{"compound": "Pb (111) in contact with MoN-ended δ-MoN-type MoN (11−20)", "method": "ML-r2SCAN+rVV10", "remark": "this method failed a lab check", "ideal work of separation [J/m^2]": 1.70}
{"compound": "Pb(111) on MgO(001) (rock salt structure)", "method": "ML-r2SCAN+rVV10", "remark": "this method failed a lab check", "ideal work of separation [J/m^2]": 0.42}
{"compound": "Nb(110) on ZnAl2O4(001) (spinel structure)", "method": "ML-r2SCAN+rVV10", "remark": "this method failed a lab check", "ideal work of separation [J/m^2]": 1.43}
{"compound": "Ag (111) in contact with bixbyite-type Y2O3 (110)", "method": "ML-r2SCAN+rVV10", "remark": "this method failed a lab check", "ideal work of separation [J/m^2]": 0.88}
{"compound": "Sb (0001) in contact with rock salt-type KBr (001)", "method": "ML-r2SCAN+rVV10", "remark": "this method failed a lab check", "ideal work of separation [J/m^2]": 0.20}
{"compound": "W(110) on ZrO2(111) (baddeleyite structure)", "method": "ML-r2SCAN+rVV10", "remark": "this method failed a lab check", "ideal work of separation [J/m^2]": 1.85}
{"compound": "Al3Sc (111) in contact with B-type pentoxide-type Ta2O5 (111)", "method": "ML-r2SCAN+rVV10", "remark": "this method failed a lab check", "ideal work of separation [J/m^2]": 1.22}
{"compound": "Hf (0001) in contact with wolframite-type InTaO4 (010)", "method": "ML-r2SCAN+rVV10", "remark": "this method failed a lab check", "ideal work of separation [J/m^2]": 3.33}
{"compound": "Sc (0001) in contact with Ti-ended 312 MAX-type Ti3AlC2 (0001)", "method": "ML-r2SCAN+rVV10", "remark": "this method failed a lab check", "ideal work of separation [J/m^2]": 3.36}
{"compound": "Sr (001) in contact with TiSi2 (111) (C54 type)", "method": "ML-r2SCAN+rVV10", "remark": "this method failed a lab check", "ideal work of separation [J/m^2]": 1.63}
{"compound": "In (101) in contact with Li-ended γ-LiAlO2-type LiAlO2 (101)", "method": "ML-r2SCAN+rVV10", "remark": "this method failed a lab check", "ideal work of separation [J/m^2]": 0.51}
{"compound": "Pt(001) on Pt2Si(101) (ThH2 structure)", "method": "ML-r2SCAN+rVV10", "remark": "this method failed a lab check", "ideal work of separation [J/m^2]": 3.31}
{"compound": "Cr(110) on KBr(001) (rock salt structure)", "method": "ML-r2SCAN+rVV10", "remark": "this method failed a lab check", "ideal work of separation [J/m^2]": 0.47}
{"compound": "Ga (010) in contact with ThH2-type Pt2Si (112)", "method": "ML-r2SCAN+rVV10", "remark": "this method failed a lab check", "ideal work of separation [J/m^2]": 2.56}
{"compound": "Au(001) on LaPO4(010) (monazite structure)", "method": "ML-r2SCAN+rVV10", "remark": "this method failed a lab check", "ideal work of separation [J/m^2]": 0.53}
{"compound": "W(110) on Ta2C(0001) (anti-CdI2 structure)", "method": "ML-r2SCAN+rVV10", "remark": "this method failed a lab check", "ideal work of separation [J/m^2]": 6.18}